Crystal	Symmetry	System	Theory	Formation enthalpy [eV]
IrHgPb$_2$O$_7$	Imma, no. 74	neutral missing O atom, oxygen-rich environment	ML-DFT (r2SCAN)	0.52
CaMgO2	Fd-3m	neutral Ca vacancy, Ca-rich	ML-DFT (r2SCAN)	9.11
In$_2$Se$_5$	C2/m, no. 12	neutral missing Se atom, selenium-rich environment	ML-DFT (r2SCAN)	0.93
Cd2Os2O7	Fd-3m	neutral O vacancy, O-rich	ML-DFT (r2SCAN)	2.83
Sr$_6$YRhAl$_6$O$_{18}$	R-3, no. 148	neutral missing Sr atom, strontium-rich environment	ML-DFT (r2SCAN)	7.49
Ge2Te3	C2	neutral Ge vacancy, Ge-rich	ML-r²SCAN+rVV10	0.92
Ni$_3$B$_2$O$_6$	R-3c, no. 167	neutral missing O atom, oxygen-rich environment	ML-DFT (r2SCAN)	5.76
Pt$_5$IrFe$_6$	Immm, no. 71	neutral missing Fe atom, iron-rich environment	ML-DFT (r2SCAN)	1.31